Neither calculated nor measured, every value below is a machine-learned model's estimate of what the named method would find. Some random noise has been added.

The ML-r2SCAN value of the dopant segregation energy (best interface site relative to the semiconductor interior, negative if the interface is preferred) for N on the Ge sublattice at the boundary between Ge(001) and a film of La3Se4 (remark: an idealized interface) is -2.86 eV.
With the ML-HSE06 functional, the neutral binding energy (referenced to the two isolated neutral defects, positive if pairing is favoured) for SiGe (F-43m) with Co substituting for Si sitting right next to a single Zn interstitial works out to 2.5 eV.
Entry for germanium containing interstitial Nb attached to the vacancy-centred Mg2V cluster: ML-HSE06 trap binding energy (last interstitial only, all species neutral, positive if trapped) = 2.0 eV.
The relaxed separation energy per unit area for Pb(001)/Si-ended Mo3Si(110) (A15 structure) with H at a dose of 3.5e14 cm^-2 between film and substrate (remark: this method has passed no lab check, and failed one on pairs that react), according to ML-r2SCAN+rVV10, is 1.3 J/m².
Checked the ML-HSE06 total vacancy-dopant binding energy for the Bi2B2V cluster in Ge (remark: all defects neutral) and got 3.53 eV.
If ML-r2SCAN+rVV10 is used for Sn(100) bonded to Mo-ended SrMoO3(001) (cubic perovskite structure) with F at 12.7 atoms per nm² in between (remark: this method has passed no lab check, and failed one on pairs that react), the resulting relaxed adhesion energy (work per area to split the interface, minimized over which surface keeps the impurity) is 1.6 J/m².
Turning to Ag on the Y sublattice and a single P atom replacing O side by side in Y2O3 (Ia-3), the ML-HSE06 binding energy (separated minus paired, all defects neutral) amounts to 3.1 eV.
For the segregation energy (energy change on moving the dopant from inside the semiconductor to its most stable interface site) of an extra Mn atom between lattice sites at the boundary between Si(110) and a film of Lu (remark: an idealized interface), ML-r2SCAN yields -2.21 eV.
Based on ML-r2SCAN, the dopant segregation energy (positive if the dopant prefers the semiconductor interior to every interface site) for an extra Ru atom between lattice sites where GdSi meets SiGe(001) (remark: an idealized interface) is estimated at -3.70 eV.
Here the pairwise binding energy for an extra S atom between lattice sites adjacent to P on the Ga sublattice in Ga2O3 (remark: all defects neutral) is given by ML-HSE06 as 1.8 eV.
The ML-HSE06 data give the interstitial trapping energy (energy before capture minus energy after, neutral charge states throughout) for a monovacancy with three Sn substituted in its first shell in germanium after capturing one Ta atom in an interstitial position as 2.69 eV.
Note on the Co_i defect paired with Cr on the Si sublattice at nearest-neighbour distance in silicon: neutral-pair binding energy (positive when the pair is more stable than its separate neutral parts) with ML-HSE06 is about 1.8 eV.
ML-r2SCAN+rVV10 puts the work of separation after relaxation for Fe(110) deposited over 13.1 atoms/nm² of C on Pd-ended PdCoO2(0001) (delafossite structure) (remark: this method has passed no lab check, and failed one on pairs that react) at 4.4 J/m2.
Result for Li on the Mo sublattice and the Cu adatom side by side in monolayer MoS2 (remark: all defects neutral), ML-HSE06 level, defect-pair binding energy: 2.5 eV.
Question: For the Pd(111)-on-rutile-type RuO2(110) interface carrying H at 7.7 atoms per nm² (remark: not checked against measurements), what is the separation energy per unit area (after relaxation, impurity kept on the side that minimizes the energy) in ML-r2SCAN? Answer: 0.9 J/m2.
Within the ML-r2SCAN approximation, the segregation energy per atom (most stable interface position minus a position inside the semiconductor) for an interstitial O atom where YGa meets Ge(001) (remark: an idealized interface) takes the value -2.75 eV.
With ML-HSE06, the neutral binding energy (referenced to the two isolated neutral defects, positive if pairing is favoured) for a pair of adjacent defects in germanium comprising substitutional Bi on the Ge site and Mg on a host lattice site is about 1.70 eV.
For lithium niobate-type LiTaO3(10-10) coated with Cr(110), with 6.4 O atoms per square nanometre at the boundary (remark: this method failed a lab check: a work of adhesion's change between two substrates), we find the ML-r2SCAN+rVV10 relaxed work of adhesion to be about 1.44 J/m².
